These notes report only estimates from a machine-learned model of what the named methods would give, not calculations or measurements. Some random noise has been added.

The value we adopt for the surrogate HSE06 pair dissociation energy (energy needed to split the neutral pair into isolated neutral defects) of one Pt atom in an interstitial position adjacent to one Ag atom in an interstitial position in CdTe (F-43m) is 0.9 eV.
The surrogate HSE06 prediction for the pair binding energy of Te at a site normally held by Se with substitutional Li on the Zn site as its nearest neighbour in ZnSe (F-43m) (remark: all defects neutral) is 0.70 eV.
For the defect-pair binding energy (all species neutral, positive for attraction) of a defect pair in Sc2O3 with the Sc_i defect next to interstitial H, surrogate HSE06 yields about 1.45 eV.
The surrogate HSE06 result for the neutral-state binding energy of the 1NN complex of N substituting for O with interstitial Zr in MgO (Fm-3m) is 5.2 eV.
In this work, the defect-defect binding energy for a pair of adjacent defects in zinc-blende CdTe comprising Cl on the Te sublattice and Sn on the Cd sublattice (remark: all defects neutral) at the surrogate HSE06 level is about 1.2 eV.
When Se at a site normally held by O immediately neighbouring the Y-on-Al substitution in θ-Al2O3 (remark: all defects neutral) is treated with surrogate HSE06, the defect-defect binding energy is 0.0 eV.
What does surrogate HSE06 give for the pairwise binding energy of a complex of one Ru atom in an interstitial position and one Pt atom in an interstitial position at nearest-neighbour separation in SnO (P4/nmm) (remark: all defects neutral)? 1.31 eV.
Surrogate HSE06 predicts the complex binding energy (sum of the two neutral formation energies minus that of the neutral pair) for a complex of an interstitial N atom and substitutional F on the O site at nearest-neighbour separation in rock-salt MgO to be about 3.9 eV.
The surrogate HSE06 binding energy (drop in energy from two distant neutral defects to one neutral pair) for the Na adatom paired with Ba at a site normally held by W at nearest-neighbour distance in monolayer WSe2 is 2.08 eV.
In this work, the pairing energy (isolated neutral defects minus neutral pair, positive if bound) for Mo on the Al sublattice paired with an interstitial Nb atom at nearest-neighbour distance in Al2O3 (C2/m) at the surrogate HSE06 level is 3.17 eV.
Estimated neutral-state binding energy for a single Ag interstitial and a single Cl atom replacing F on neighbouring sites in CaF2 (Fm-3m) (surrogate HSE06): -0.1 eV.
